Compound  Space group  Functional  Heat of formation [eV/atom]
N14H14O4  #2  ML-r2SCAN+rVV10  -0.19
Zr2CBi  #160  ML-DFT-r2SCAN  -0.74
HfTa4As5  #123  ML-DFT-r2SCAN  -0.50
P2O3  #86  ML-r2SCAN+rVV10  -1.69